- glassy Si78Mo17O5 (2.577 g/cc): ML-r2SCAN+rVV10 (remark: a learned potential made the glass) formation energy -0.01 eV/atom